1. Y2Ge2O7 (Fd-3m), Zr on Y's site, in the growth that favours it most: ML-r2SCAN with HSE06 band edges (remark: further charges may be stable) midgap formation energy -0.19 eV
2. monoclinic Ca3AlN3 (P2_1/c), Zr incorporated on the N sublattice, growth conditions giving the lowest defect formation energy: ML-r2SCAN with HSE06 band edges (remark: further charges may be stable) midgap formation energy 5.27 eV
3. tetragonal Pb4MgS5 (I4/m), Zn interstitial defect: an ML model of the study of a defect (r2SCAN+rVV10, against HSE06's band edges) (remark: further charges may be stable) defect formation energy (DFE) with E_F at the center of the band gap, under defect-favoring growth conditions 1.19 eV
4. Ag2MgGeS4 (I-4), Sn on Mg's site, in the growth that favours it most: ML-r2SCAN with HSE06 band edges (remark: further charges may be stable) midgap formation energy 1.03 eV
5. NdAlO3 (I4/mcm), interstitial H: an ML model of the study of a defect (r2SCAN, against HSE06's band edges, with one trapped carrier's self-interaction removed) (remark: further charges may be stable) defect formation energy (DFE) with E_F at the center of the band gap, under defect-favoring growth conditions 1.88 eV
6. cubic Sr6SnO8 (Fm-3m), Sr vacancy defect, growth conditions giving the lowest defect formation energy: ML-r2SCAN with HSE06 band edges (remark: further charges may be stable) midgap formation energy 1.73 eV
7. RuNb8Mo3O32 (P1), interstitial O, in the growth that favours it most: ML-r2SCAN with HSE06 band edges (remark: further charges may be stable) midgap formation energy 1.57 eV
8. monoclinic CDP (P2_1/c), interstitial O, growth conditions giving the lowest defect formation energy: ML-r2SCAN with HSE06 band edges (remark: further charges may be stable) midgap formation energy 2.07 eV
9. hexagonal LaMg3As3 (P6_3mc), As vacancy defect, growth conditions giving the lowest defect formation energy: ML-r2SCAN+rVV10 with HSE06 band edges (remark: further charges may be stable) midgap formation energy 1.18 eV
10. BiSnSbO6 (P-31c), interstitial Rb, in the growth that favours it most: ML-r2SCAN with HSE06 band edges (remark: further charges may be stable) midgap formation energy 3.84 eV
11. trigonal TlIr2Se3 (P-3m1), S incorporated on the Se sublattice, growth conditions giving the lowest defect formation energy: ML-r2SCAN with HSE06 band edges (remark: further charges may be stable) midgap formation energy 0.05 eV
12. CaMg2Bi2 (P-3m1), Nd on Ca's site, in the growth that favours it most: ML-r2SCAN+rVV10 with HSE06 band edges (remark: further charges may be stable) midgap formation energy 0.02 eV